Estimated by a model fitted to DFT

* α-aluminum oxide in R-3c, rhombohedral, indium–molybdenum complex (In_Al–Mo_Al): ML-DFT-HSE06 (remark: shallow levels aren't counted) transition level above valence band (-1/-2) 7.37 eV
* wurtzite AlN in P63mc, Mo on Al's site next to W on Al's site: surrogate DFT-HSE06 (remark: shallow levels aren't counted) transition level above valence band (+5/+4) 0.65 eV